Neural-network predictions for real and hypothetical materials (not calculations)

Formula & Space group & System & Method & Remark & Result \\
\hline
Sb$_3$Ru$_6$O$_{13}$ & C2/m & - & ML-r²SCAN & - & E$_f$ -1.1 eV atom⁻¹ \\
Ru$_2$GeSi & P2$_1$/m & (101) slab & ML-r²SCAN & - & electron work function 4.9 eV \\
CuZn(110) on CaCO3(10−14) (calcite structure) & - & - & ML-r2SCAN+rVV10 with HSE06 band edges & - & n-type SBH 3.7 eV \\
bcc Cr & - & dilute Ag impurity & ML-r²SCAN & - & solution enthalpy referenced to the pure solute element 1.9 eV \\
WSeS & P-3m1 & - & ML-r2SCAN+D4 & - & lattice contribution to the thermal conductivity at 300 K (directional average, single isotope per element, r2SCAN + BTE) 76 W/(m·K) \\
LaSc$_{0.25}$In$_{0.75}$O$_3$/CaSnO$_3$ heterojunction (substrate: YInO$_3$(001)) & - & - & an ML model of a dielectric-dependent hybrid + spin-orbit coupling & this method failed a lab check & conduction band lineup (second layer measured from the first layer) -1.7 eV \\
Ba$_2$GdNpO$_6$ & Fm-3m & (311) slab & ML-r²SCAN & - & IP 2.9 eV \\
ZnIn & P-6m2 & - & ML-r2SCAN, from the Fermi surface & - & directionally averaged Drude plasma energy 9.5 eV \\
Sn2TaO6 & P2/c & - & ML-HSE & - & predicted band gap 2.1 eV \\
RuIr$_3$O$_8$ & Immm & - & ML-r²SCAN & - & average linear thermal expansion coefficient at 300 K 4 ppm/°C \\
Mg2ZnAl3 & Cm & (20-3) surface & ML-r²SCAN & - & r²SCAN adsorption energy of CO -0.8 eV \\
SrTi$_2$Nb$_2$ & I4/mmm & - & ML-r²SCAN & - & G 25 GPa \\
Zr$_3$FeMo$_{15}$CN$_{16}$ & C2 & (100) slab & ML-r²SCAN & - & electron work function 4.0 eV \\
In$_4$GeS$_4$ & Pa-3 & strontium in an interstitial position (Sr$_{\mathrm{i}}$) & an ML model of the study of a defect (r2SCAN, against HSE06's band edges) & further charges may be stable & defect formation energy E$_f$ (E$_F$ at midgap, most favorable chemical potentials) 0.6 eV \\
MgNi2O3 & Immm & Mg and Ni on each other's sites, charge: 0 & ML-r²SCAN & - & energy cost of swapping two nearby atoms 0.3 eV \\
Rb2Ag4S3 & C2/m & Ba on Rb's site & ML-r2SCAN with HSE06 band edges & further charges may be stable & trap level E$_t$ − E$_v$ (+1/0) 0.9 eV \\
Sc$_4$AlInMo$_2$N$_3$ & I4mm & - & ML-HSE & - & predicted band gap 0.0 eV \\
amorphous Sb83Ti17 oxynitride with 24% N & - & - & an ML model of a learned potential & - & mass density 5.0 g/cm^3 \\
C$_{20}$H$_{10}$O$_{18}$Ac$_2$ & C222$_1$ & - & ML-r2SCAN+rVV10 & - & hole effective mass m$_h$* 5 m_e \\
a-Si$_{0.84}$B$_{0.16}$O$_{0.49}$N$_{0.95}$ & - & - & ML-r2SCAN+rVV10 & a learned potential made the glass & modulus of elasticity 185 GPa \\
RbPuGeTe$_3$ & P2$_1$/m & native tellurium interstitial (Te$_{\mathrm{i}}$) & ML-r2SCAN+rVV10 with HSE06 band edges & further charges may be stable & trap level E$_t$ − E$_v$ (0/−1) 0.8 eV \\
amorphous Zr74B26 & - & - & ML-r²SCAN & a learned potential made the glass; the modulus is about 15% above a fully relaxed glass's & modulus of elasticity 96 GPa \\
Ga2TeS & Pnnm & Ga vacancy & ML-DD-RSH-CAM & further charges may be stable & trap level E$_t$ − E$_v$ (0/−1) 0.4 eV \\
amorphous In76W18Mg6 oxide & - & - & ML-r2SCAN+rVV10 & a learned potential made the glass & mass density 6.8 g/cm^3 \\